# Learned estimates of DFT results for possibly hypothetical materials (not simulated directly)

- rhombohedral PdPtCuIn (R3, rhombohedral): ML-r2SCAN plasma energy ħω_p 5.56 eV
- orthorhombic Ca4Au3Zn (Pmm2, orthorhombic): ML-r2SCAN plasma energy ħω_p 4.30 eV
- monoclinic Sc2NbC2 (C2/c, monoclinic): ML-r2SCAN plasma energy ħω_p 2.80 eV
- Au3Ga2Sb2 (C2/m): ML-r2SCAN plasma energy ħω_p 5.49 eV
- monoclinic La6GeAs2S3 (C2/m, monoclinic): ML-r²SCAN+rVV10 plasma energy ħω_p 3.50 eV
- orthorhombic Ba2Au3As (Fmmm, orthorhombic): ML-r2SCAN plasma energy ħω_p 2.55 eV
- Y21At24Pd2Br12N (Cmcm): ML-r²SCAN+rVV10, from the Fermi surface mean intraband plasma frequency 0.92 eV
- tetragonal ZrTi2Tc (P4/mmm, tetragonal): ML-r2SCAN plasma energy ħω_p 4.69 eV